Estimates for ideal, clean interfaces

{"formula": "P4/mmm MnGa(001) with a Cmcm TaB(111) overlayer", "xc": "ML-estimated r2SCAN+rVV10", "work of separation [J/m²]": 4.3}
{"formula": "Fm-3m CaSe(100) with a P6_3/mmc Ti2AlC(0001) overlayer", "xc": "ML-estimated r2SCAN+rVV10", "remark": "this method failed a lab check: work of separation", "work of separation [J/m²]": 1.4}
{"formula": "F-43m ZnSe(100) with a R-3m LiPb(10-11) overlayer", "xc": "ML-estimated r2SCAN+rVV10", "remark": "this method failed a lab check: work of separation", "work of separation [J/m²]": 1.11}
{"formula": "I4/mmm HfH2(101) on P42/mnm V8N(100)", "xc": "ML-estimated r2SCAN+rVV10", "work of separation [J/m²]": 3.65}
{"formula": "I-42m Cu2CdGeTe4(001) with an I-42d CuAlTe2(001) overlayer", "xc": "ML-estimated r2SCAN+rVV10", "work of separation [J/m²]": 0.58}
{"formula": "Amm2 BaTiO3(100) on R-3m NaInSe2(10-14)", "xc": "ML-estimated r2SCAN+rVV10", "work of separation [J/m²]": 1.09}
{"formula": "Pm-3m PaIr3(100) with a Fd-3m SrPd2(100) overlayer", "xc": "ML-estimated r2SCAN+rVV10", "work of separation [J/m²]": 3.32}
{"formula": "I4/mmm La2O2Te(102) with a P6/mmm LaGa2(0001) overlayer", "xc": "ML-estimated r2SCAN+rVV10", "remark": "this method failed a lab check: work of separation", "work of separation [J/m²]": 1.16}
{"formula": "interface between AgMg(110) and YB-ended YB2(11−21)", "xc": "ML-estimated r2SCAN+rVV10", "remark": "this method has passed no lab check, and failed one on pairs that react", "work of separation [J/m²]": 1.94}
{"formula": "P63/mmc Zr2InN(0001) on P4mm BaTiO3(100)", "xc": "ML-estimated r2SCAN+rVV10", "remark": "this method failed a lab check: work of separation", "work of separation [J/m²]": 3.34}
{"formula": "interface between Na(110) and NbO(110)", "xc": "ML-estimated r2SCAN+rVV10", "remark": "this method has passed no lab check, and failed one on pairs that react", "work of separation [J/m²]": 1.19}
{"formula": "interface between Ru(0001) and zinc blende-type BN(110)", "xc": "ML-estimated r2SCAN+rVV10", "remark": "this method failed its lab check", "work of separation [J/m²]": 2.07}